Estimated by a model fitted to DFT

{"formula": "rutile-structured SiO2(100) covered by Cd(0001)", "xc": "surrogate r2SCAN+rVV10", "remark": "this method failed a lab check: a work of adhesion's change between two substrates", "work of separation [J/m2]": 0.35}
{"formula": "film of Cu(100) on Fe(110)", "xc": "surrogate r2SCAN+rVV10", "work of separation [J/m2]": 3.57}
{"formula": "film of Pd4S(001) on cubic C(100)", "xc": "surrogate r2SCAN+rVV10", "remark": "this method failed a lab check: work of separation", "work of separation [J/m2]": 3.36}
{"formula": "film of Cu(100) on Nb5N6(0001)", "xc": "surrogate r2SCAN+rVV10", "work of separation [J/m2]": 2.23}
{"formula": "film of LaYO3(110) on Al5C3N(0001)", "xc": "surrogate r2SCAN+rVV10", "work of separation [J/m2]": 1.31}
{"formula": "film of HfGe2(021) on LuPd(110)", "xc": "surrogate r2SCAN+rVV10", "work of separation [J/m2]": 2.4}
{"formula": "film of CoPt(001) on Fe2B(211)", "xc": "surrogate r2SCAN+rVV10", "work of separation [J/m2]": 4.46}
{"formula": "P6/mmm HfB2(0001) on Cmcm ScSi(111)", "xc": "surrogate r2SCAN+rVV10", "work of separation [J/m2]": 3.74}
{"formula": "film of Hf3AlN(010) on InSb(110)", "xc": "surrogate r2SCAN+rVV10", "remark": "this method failed a lab check: work of separation", "work of separation [J/m2]": 2.48}
{"formula": "film of Co2B(110) on Na3Sb(10-10)", "xc": "surrogate r2SCAN+rVV10", "remark": "this method failed a lab check: work of separation", "work of separation [J/m2]": 1.65}
{"formula": "Fm-3m PtIn2(111) on P63/mmc Hf2S(0001)", "xc": "surrogate r2SCAN+rVV10", "work of separation [J/m2]": 2.91}
{"formula": "Pnnm In4Se3(010) on I-42m Cu2CdSiTe4(001)", "xc": "surrogate r2SCAN+rVV10", "work of separation [J/m2]": 0.27}
{"formula": "P63/mmc Mg(10-11) on Fm-3m NiO(100)", "xc": "surrogate r2SCAN+rVV10", "remark": "this method failed a lab check: work of separation", "work of separation [J/m2]": 0.89}
{"formula": "film of GdAlO3(110) on GaGeTe(0001)", "xc": "surrogate r2SCAN+rVV10", "work of separation [J/m2]": 0.34}
{"formula": "film of NbFeSb(110) on ZnCr2O4(110)", "xc": "surrogate r2SCAN+rVV10", "work of separation [J/m2]": 2.49}
{"formula": "film of ErMg(110) on KO(111)", "xc": "surrogate r2SCAN+rVV10", "remark": "this method failed a lab check: work of separation", "work of separation [J/m2]": 0.6}
{"formula": "film of CrO2(100) on MgRh2O4(110)", "xc": "surrogate r2SCAN+rVV10", "remark": "this method failed a lab check: work of separation", "work of separation [J/m2]": 2.84}
{"formula": "film of Ru(10-10) on AuSn(10-11)", "xc": "surrogate r2SCAN+rVV10", "work of separation [J/m2]": 3.17}
{"formula": "film of ZrW2(111) on TbMg(100)", "xc": "surrogate r2SCAN+rVV10", "work of separation [J/m2]": 3.61}
{"formula": "F-43m CdS(100) on R-3m Ba2NF(10-14)", "xc": "surrogate r2SCAN+rVV10", "work of separation [J/m2]": 1.19}
{"formula": "film of β-Co(111) on AlInAs2(100) [zincblende (110)]", "xc": "surrogate r2SCAN+rVV10", "remark": "this method failed a lab check: work of separation", "work of separation [J/m2]": 2.08}
{"formula": "film of HoTe(100) on hexagonal BN(0001)", "xc": "surrogate r2SCAN+rVV10", "remark": "this method failed a lab check: work of separation", "work of separation [J/m2]": 0.31}
{"formula": "film of CuScO2(10-10) on MgAl2C2(0001)", "xc": "surrogate r2SCAN+rVV10", "work of separation [J/m2]": 1.24}
{"formula": "film of FeSn(0001) on rhombohedral Al2O3(01-12)", "xc": "surrogate r2SCAN+rVV10", "remark": "this method failed a lab check: work of separation", "work of separation [J/m2]": 1.46}
{"formula": "Fm-3m LiBr(110) on Pnma BaBr2(101)", "xc": "surrogate r2SCAN+rVV10", "work of separation [J/m2]": 0.43}
{"formula": "film of Nb5Ge3(110) on W2C(010)", "xc": "surrogate r2SCAN+rVV10", "work of separation [J/m2]": 5.1}
{"formula": "Pmc21 AlGaN2(100) [wurtzite (11-20)] on Pbca HfO2(010)", "xc": "surrogate r2SCAN+rVV10", "work of separation [J/m2]": 4.82}
{"formula": "Ta(110) on CoSi(110) (FeSi structure)", "xc": "surrogate r2SCAN+rVV10", "remark": "this method has passed no lab check, and failed one on pairs that react", "work of separation [J/m2]": 4.2}
{"formula": "Pm-3m SrMg(111) on Pm-3m TiRu(100)", "xc": "surrogate r2SCAN+rVV10", "work of separation [J/m2]": 3.09}
{"formula": "Pd2Si(11−21) covered by Mg(0001)", "xc": "surrogate r2SCAN+rVV10", "remark": "this method has passed no lab check, and failed one on pairs that react", "work of separation [J/m2]": 2.28}
{"formula": "film of Li3TaO4(001) on tetragonal GeO2(110)", "xc": "surrogate r2SCAN+rVV10", "work of separation [J/m2]": 1.43}
{"formula": "film of NbPd3(101) on Nd2O3(01-11)", "xc": "surrogate r2SCAN+rVV10", "remark": "this method failed a lab check: work of separation", "work of separation [J/m2]": 2.16}